Estimates from a network trained on simulations (not calculations).

At the ML-r²SCAN level, a neutral N vacancy in La2CuN2 (space group I4/mmm) (N-rich) shows a ΔE<sub>f</sub> of 2.9 eV. According to ML-r²SCAN, a neutral missing tantalum atom in NaTa<sub>9</sub>Bi<sub>2</sub> (space group P4/mmm, no. 123) (Ta-rich) has a ΔE<sub>f</sub> of 1.8 eV. At the ML-r²SCAN level, a neutral missing oxygen atom in Sr<sub>3</sub>Os<sub>2</sub>O<sub>7</sub> (space group I4/mmm, no. 139) (O-rich) shows a ΔE<sub>f</sub> of 4.0 eV. At the ML-r²SCAN level, a neutral missing lanthanum atom in lanthanum borate (space group Cmcm, no. 63) (La-rich) shows a ΔE<sub>f</sub> of 14.5 eV.